{"compound": "Ag₂GaSbS₄", "space_group": "Pmn2₁", "method": "ML-r2SCAN+rVV10", "effective mass of electrons [m_0]": 0.57}
{"compound": "C10H13NOS", "space_group": "P-1", "method": "ML-r2SCAN+rVV10", "effective mass of electrons [m_0]": 5.0}
{"compound": "Cs₂KRh(CO)₆", "space_group": "P2₁/c", "method": "ML-HSE06 + SOC", "effective mass of electrons [m_0]": 8.1}
{"compound": "Zn₁₅NiO₁₆", "space_group": "Cm", "method": "ML-r2SCAN meta-GGA", "effective mass of electrons [m_0]": 0.226}
{"compound": "Ba2Si7B4W2O28", "space_group": "Pnma", "method": "ML-r2SCAN meta-GGA", "effective mass of electrons [m_0]": 15.1}
{"compound": "K2Rb2Sr4HgSb8", "space_group": "R-3m", "method": "ML-r2SCAN+rVV10", "effective mass of electrons [m_0]": 0.44}
{"compound": "C₁₀H₁₇O₂PS", "space_group": "C2", "method": "ML-r2SCAN+rVV10", "effective mass of electrons [m_0]": 4.3}
{"compound": "Ag₂HfSiO₅", "space_group": "P2₁2₁2₁", "method": "ML-r2SCAN meta-GGA", "effective mass of electrons [m_0]": 0.53}
{"compound": "K2CaV2O7", "space_group": "I4/mmm", "method": "ML-r2SCAN meta-GGA", "effective mass of electrons [m_0]": 0.75}
{"compound": "Ca2Tl2Br3Cl3", "space_group": "P31m", "method": "ML-r2SCAN+rVV10", "effective mass of electrons [m_0]": 0.90}
{"compound": "Ba₃Ho₂O₆", "space_group": "I4/mmm", "method": "ML-r2SCAN meta-GGA", "effective mass of electrons [m_0]": 0.85}
{"compound": "Cs₃Rb₂SrCu₃F₁₆", "space_group": "P1̄", "method": "ML-r2SCAN+rVV10", "effective mass of electrons [m_0]": 16.0}
{"compound": "Rb3MnH8", "space_group": "P63mc", "method": "ML-r2SCAN meta-GGA", "effective mass of electrons [m_0]": 5.0}
{"compound": "Cs2RbTaO4", "space_group": "Imm2", "method": "ML-r2SCAN meta-GGA", "effective mass of electrons [m_0]": 0.50}
{"compound": "Ge₆H₃ONCl₄", "space_group": "P1̄", "method": "ML-r2SCAN+rVV10", "effective mass of electrons [m_0]": 1.01}
{"compound": "Sr₆PuO₈", "space_group": "Fm3̄m", "method": "ML-r2SCAN meta-GGA", "effective mass of electrons [m_0]": 7.8}
{"compound": "Sr₂Ga₂CO₇", "space_group": "P2₁", "method": "ML-r2SCAN meta-GGA", "effective mass of electrons [m_0]": 0.50}
{"compound": "Sr₂IrNbO₆", "space_group": "P312", "method": "ML-r2SCAN meta-GGA", "effective mass of electrons [m_0]": 1.19}
{"compound": "cadmium sulfite (CdSO₃)", "space_group": "Cmcm", "method": "ML-r2SCAN meta-GGA", "effective mass of electrons [m_0]": 0.65}
{"compound": "Zn2GaPN4", "space_group": "I-4", "method": "ML-r2SCAN meta-GGA", "effective mass of electrons [m_0]": 0.31}
{"compound": "Nd₂MnPdO₆", "space_group": "P2₁/c", "method": "ML-r2SCAN+U", "effective mass of electrons [m_0]": 1.56}
{"compound": "C₁₈H₁₃NaFMo", "space_group": "P1̄", "method": "ML-r2SCAN+rVV10", "effective mass of electrons [m_0]": 6.7}
{"compound": "LiAlGe4O10", "space_group": "P2/c", "method": "ML-r2SCAN meta-GGA", "effective mass of electrons [m_0]": 0.39}
{"compound": "Li₃GdAs₂", "space_group": "P3̄m1", "method": "ML-r2SCAN, without spin-orbit coupling, over all directions", "effective mass of electrons [m_0]": 0.35}